Predictions of a model fitted to DFT:

ML-r²SCAN+U and HSE06 predicts that monoclinic PdAsO₄ in C2 has an electronic permittivity of 5.39. ML-r²SCAN gives orthorhombic Sm₂₄V₂O₄₁ in P222 an electronic permittivity of 4.17. ML-r²SCAN predicts that monoclinic Y₃Mo₃BrO₁₃ in P2 has an electronic permittivity by r2SCAN of 4.51. ML-r²SCANh predicts that rhombohedral Mg₂Ti₈Al₂Hg₆Se₂₄O₃ in R3 has an electronic permittivity of 8.3. ML-r²SCAN gives rhombohedral YBi₂LaO₆ in R3 an electronic permittivity by r2SCAN of 4.96. ML-HSE predicts that Sr4Ta2O9 in P63/m has an electronic permittivity of 3.27. ML-r²SCAN gives orthorhombic Rb₂LiVS₄ in Fddd an electronic permittivity by r2SCAN of 3.72. ML-r²SCAN and r²SCAN+rVV10 gives monoclinic BeZn₃Cd₂Se₆ in Cm an electronic permittivity of 6.35. ML-r²SCAN gives tetragonal CdZnS₂ in I4̄2d an electronic permittivity by r2SCAN of 5.49. ML-r²SCAN predicts that trigonal Ba₃CrPu₂O₉ in P3̄m1 has an electronic permittivity by r2SCAN of 6.10. ML-HSE gives monoclinic AgLaO₂ in P2₁/m an electronic permittivity of 4.24. ML-r²SCAN predicts that rhombohedral Sr₆FeAl(SiO₃)₆ in R3̄ has an electronic permittivity of 3.30.